Estimates for ideal, clean interfaces

| Formula | Method | Remark | Work of separation [J/m²] |
|---|---|---|---|
| orthorhombic V$_{3}$B$_{4}$(001)/orthorhombic Cs$_{2}$S$_{3}$(110) junction | ML-estimated r2SCAN+rVV10 | this method failed a lab check: work of separation | 1.24 |